Estimates, from a fitted model

Columns: ML-estimated atomic volume [Å³/atom]; ML-estimated shear modulus [gigapascals]; ML-estimated enthalpy of formation from the elements [eV atom⁻¹]
Rb3Ca3V4Tl3O16: 17.18 21.7 -2.43
NdSrW2O8: 13.75 43.0 -2.88
Mo4Bi0.02Ga19.98Sb: 18.27 48.0 -0.14
MnCuSb6Ir: 23.6 42.1 -0.19
Sc2Si2Pb2O9: 13.09 54 -2.87
Cs(NiS)2: 21.5 17.8 -0.76
Ga0.05Al1.95O3: 8.66 151 -3.45
Na2Mo4O13: 13.57 23.5 -2.02
Cs2GeMoPt: 32.2 11.6 -0.31
Na2Sn2TeS2: 27.1 13.2 -0.75
Pr3Si2BrO8: 14.51 53 -3.48
Mg2OPt: 13.37 66 -1.77
Ce4As3: 26.9 35.9 -1.43
Rb2Pr2Te3O10: 18.34 21.0 -2.15
Ga6Tl2VCl18: 27.7 7.4 -1.34
LiH4C3SeO5: 10.48 10.6 -0.93